ML-r2SCAN+rVV10 gives amorphous Si94S6 oxide (remark: a learned potential made the glass) a density of 2.26 g/cm³.
ML-r2SCAN+rVV10 gives a-Ge<sub>16</sub>S<sub>42</sub>Sb<sub>24</sub>Si<sub>18</sub> (remark: a learned potential made the glass) a density of 3.52 g/cm³.
ML-r2SCAN+rVV10 gives a-As<sub>45</sub>Ge<sub>15</sub>Ti<sub>40</sub> (remark: a learned potential made the glass) a density of 5.29 g/cm³.
ML-r2SCAN+rVV10 predicts that a-Si<sub>0.5</sub>Ba<sub>0.5</sub>O<sub>x</sub>N<sub>y</sub> (N/(N+O) = 0.19) (remark: a learned potential made the glass) has a density of 4.40 g/cm³.
ML-r2SCAN+rVV10 gives amorphous Ti59N41 oxynitride with 28% N (remark: a learned potential made the glass) a density of 3.85 g/cm³.
ML-r2SCAN+rVV10 gives amorphous Co52Sb17Bi16La15 oxide (remark: a learned potential made the glass) a density of 6.45 g/cm³.
ML-r2SCAN+rVV10 predicts that amorphous Si59Ta20Zn12P9 oxide (remark: a learned potential made the glass) has a density of 3.63 g/cm³.
ML-r2SCAN+rVV10 gives a-Ta<sub>0.61</sub>Pb<sub>0.22</sub>B<sub>0.17</sub>O<sub>2</sub> (remark: a learned potential made the glass) a density of 7.16 g/cm³.